{"formula": "orthorhombic Y2LiRh4Al", "sg": "Cmmm", "case": "(221) surface plane", "xc": "an ML model of the study of adsorption in HSE06+D4 (starting from r2SCAN's structures)", "E_ads of CO (HSE06+D4) [eV]": -2.77}
{"formula": "WP2/Si(110) interface", "xc": "ML-r²SCAN", "interfacial energy [J/m^2]": 1.37}
{"formula": "monoclinic PrDy2Ti6Ag3O18", "sg": "C2/c", "case": "(101) surface plane", "xc": "ML-r2SCAN+rVV10", "remark": "4f levels left out", "ionization potential [eV]": 5.92}
{"formula": "GaAs1−xSbx (x = 0.875)/AlSb interface, coherently strained to (001)-oriented GaAs", "xc": "ML-HSE06 + spin-orbit coupling", "remark": "this method failed a lab check", "conduction band offset (AlSb relative to GaAs0.125Sb0.875) [eV]": -0.26}
{"formula": "InP3/AlN(0001) interface", "xc": "ML-r2SCAN with HSE06 band edges", "remark": "this method failed a lab check", "electron Schottky barrier [eV]": 2.23}
{"formula": "BaHfN2", "sg": "P4/nmm", "case": "Cu on Hf's site", "xc": "ML-HSE", "remark": "further charges may be stable", "ε(1+/0) − Ev [eV]": 0.28}
{"formula": "monoclinic barium disulfide", "sg": "C2/c", "case": "N(S) center", "xc": "ML-DD-RSH-CAM", "remark": "further charges may be stable", "ε(1+/0) − Ev [eV]": 1.57}
{"formula": "non-crystalline 60.1ZrO2-15.6Bi2O3-24.3TiO2 (mol%)", "xc": "ML-r2SCAN with HSE06's shift", "remark": "a learned potential made the glass; this method failed a lab check", "predicted optical band gap (Tauc) [eV]": 3.89}
{"formula": "tetragonal Y5Ti6NbN12", "sg": "P4/mmm", "xc": "ML-GGA-PBEsol", "formation enthalpy [eV per atom]": -1.75}
{"formula": "monoclinic Fr3InSe3", "sg": "C2/m", "xc": "ML-r2SCAN+rVV10", "effective mass of a hole (m*h) [mₑ]": 4.1}
{"formula": "YFeGa3", "sg": "I4mm", "xc": "ML-r²SCAN", "plasma energy ħω_p [eV]": 3.20}
{"formula": "monoclinic AgMnP2O7", "sg": "P2_1/c", "xc": "ML-PBEsol+U", "static dielectric constant": 10.0}